Neural-network predictions for possibly hypothetical materials:

Compound; Method; Remark; Electron barrier [eV]
1L HfS2 supported on Ru(0001); ML-r2SCAN+rVV10 with HSE06 band edges; this method failed a lab check; 0.41